{"compound": "orthorhombic CeSi7O16", "space_group": "Amm2, no. 38", "method": "ML-r²SCAN", "clamped-ion dielectric permittivity ε(∞)": 2.50}
{"compound": "In4Se3", "space_group": "Pnnm", "method": "ML-r2SCAN+rVV10", "κL (avg., isotopically pure, 300 K, r2SCAN-BTE) [W/mK]": 0.77}